Formula	Space group	Theory	Hydrostatic bulk modulus [GPa]
Y5Se5O2	C2/m, no. 12	ML-r2SCAN+rVV10	85
NaLi2Si36	R-3c, no. 167	ML-r2SCAN	76
SmNiGe	P-62m, no. 189	ML-r2SCAN	102
Y8Sc2Al	C2/m, no. 12	ML-r2SCAN	42
P2ZrGe	P63/mmc	ML-r2SCAN	99
Zn3CoAl8O16	P-4m2, no. 115	ML-r2SCAN+U	210
HfFeRhIn	P4/mmm, no. 123	ML-r2SCAN	146
Sr2HfIrSe6	P-3m1	ML-r2SCAN	40
Ga3Fe10Ge3	C222, no. 21	ML-r2SCAN	138
C12H18SrN8O10	C2, no. 5	ML-r2SCAN+rVV10	23
MgCa2Ga4	I4/mmm, no. 139	ML-r2SCAN	51
SrY2(P2O7)2	P-1	ML-r2SCAN	55
Hf3TiSn3Ge9Sb20	P-43n, no. 218	ML-r2SCAN	50
BiAs3Se6	R-3m	ML-r2SCAN+rVV10	31
Sc3CoGa3Si2	P-62m, no. 189	ML-r2SCAN	112
Y4Ir3Ga	P-1, no. 2	ML-r2SCAN	103
Zr3Rh5	Cmmm, no. 65	ML-r2SCAN	199
La3Hf4CoTe4Se8	Pm	ML-r2SCAN+U	46
Rb2PtS2	Immm, no. 71	ML-r2SCAN+rVV10	37
MgRuAl	Cmcm, no. 63	ML-r2SCAN	113
MoPd2Zn	Pmmm, no. 47	ML-r2SCAN	200
Ti2Pd2Pt3W	P-3c1, no. 165	ML-r2SCAN	235
CaIrPtAl2	P4/nmm, no. 129	ML-r2SCAN	124
K3Rb2TeCl9	P4/mnc	ML-r2SCAN+rVV10	17
CeIrSi	P213, no. 198	ML-r2SCAN	117
S12H10I3N2Sb	P-1, no. 2	ML-r2SCAN+rVV10	12
CoNi3	P4/mmm, no. 123	ML-r2SCAN	223
P4O6	Fd-3m	ML-r2SCAN+rVV10	15
YMg2Sn3	P6/mmm	ML-r2SCAN	53
HfZrNi2Te4S2	Amm2, no. 38	ML-r2SCAN+rVV10	28
Ca3CrHf2O9	C222, no. 21	ML-r2SCAN+U	174
Li3LaAgSbO2	Pm, no. 6	ML-r2SCAN	63